These calculated values have been blurred a little, so none is exact.

Evaluating the ΔE_seg (bulk Si → interface) for a substitutional N impurity (Ge or Si site) at the Ge-on-Si(001) interface (impurity sheet density 1.69×10¹⁴ cm⁻²) (remark: another sort of site lies lower) with approximate r2SCAN gives about -0.04 eV.
For a substitutional In impurity (Ge or Si site) at the Si0.5Ge0.5-on-Si(001) interface (impurity sheet density 0.84×10¹⁴ cm⁻²) (remark: the alloy is an ordered stand-in), the dopant energy at the interface relative to that in bulk Si0.5Ge0.5 expected from approximate r2SCAN is 0.15 eV.
The value we adopt for the approximate r2SCAN dopant energy at the interface relative to that in bulk Si0.5Ge0.5 of the Si0.5Ge0.5/Ge(001) heterojunction with Cl incorporated interstitially at the interface (impurity sheet density 1.55×10¹⁴ cm⁻²) (remark: the alloy is an ordered stand-in) is about 0.04 eV.
If approximate HSE06 is used for a substitutional B impurity (Ge or Si site) at the Si0.75Ge0.25-on-Si(110) interface (impurity sheet density 1.19×10¹⁴ cm⁻²) (remark: the alloy is an ordered stand-in), the resulting ΔE_seg (bulk Si → interface) is about -0.10 eV.
The approximate HSE06 number for the dopant energy at the interface relative to that in bulk GaN of Mg in place of Al or Ga at the interface of AlN on GaN(0001) (2.85×10¹⁴ per cm²) is about -0.1 eV.
Applied to substitutional S on the As site at the In0.25Ga0.75As/GaAs(001) interface (impurity sheet density 0.78×10¹⁴ cm⁻²), approximate r2SCAN gives the dopant energy at the interface relative to that in bulk In0.25Ga0.75As as about 0.0 eV.
